Estimates, from a fitted model

Columns: ML-estimated fundamental band gap [electron volts]; ML-estimated Young modulus [gigapascals]; ML-estimated thermal conductivity [W/(m K)]; ML-estimated enthalpy of formation [eV/atom]
Pb2Sr3Cs4Br14: 3.50 18.9 0.326 -1.9
Ti0.965P0.0272Sb0.0408O1.967: 3.19 198 4.01 -3.2
CrSeBr: 1.33 41.1 3.70 -0.9
KLaGeSe4: 2.46 31.4 0.93 -1.3
Rb0.7Cs0.3PPbS4: 2.56 27.2 0.61 -0.77
CuLi2Te2: 0.93 36.0 4.68 -0.70
Hg0.7Zn0.3S: 1.24 55 0.99 -0.45
Pb0.4Ca0.3Sr0.225Ba0.075MoO4: 3.50 79 1.79 -2.3
TlTe3.9Ir2S0.1: 0.33 66 2.66 -0.30
Sr1.92Fe0.08BaB2O6: 3.67 77 1.96 -3.1
SrCsAsS4: 2.87 25.4 0.92 -1.2
Bi1.84Tl0.16Se3: 0.52 47.3 0.77 -0.31
Ti0.99Mo0.01Se2O6 (space group P21/c): 3.34 60 1.80 -1.7
NiGe2N2: 1.02 179 15.7 -0.11
TmSbPt: 0.14 149 3.01 -1.3
BiSBr0.22Cl0.78: 1.86 37.4 0.78 -0.68
Al0.1Ga0.9N: 3.55 276 32.0 -0.8
SiCsS2: 3.91 20.1 1.10 -1.2
Sn0.1Ca0.9Se: 2.99 79 2.27 -2.1
WS0.9Se1.1: 1.79 97 38.0 -0.76
Cu1.92N0.297Cl0.003O0.78: 2.07 59 3.12 -0.30
HgRb2SiSe4: 2.36 24.6 0.459 -0.9
Bi3FO4: 2.95 67 1.22 -1.5
ZnP1.9Si0.1: 1.93 112 6.1 -0.38
LaKS3: 2.69 42.9 1.37 -1.7
Cs2KSc0.8Gd0.2I6: 2.93 16.1 0.473 -1.7
Bi0.65Dy0.35VO4: 2.60 102 1.75 -2.4
Rb0.4K1.6OsBr6: 1.69 15.0 0.54 -1.1
Sr2GdInSe5: 2.26 58 0.83 -1.8
Zr0.98Hf0.02S0.54Se1.46: 1.23 59 4.86 -1.6
BaPrCuSe2.4S0.6: 1.89 70 1.01 -1.8
CrLi5Se4 (space group P21/m): 1.71 54 1.70 -1.2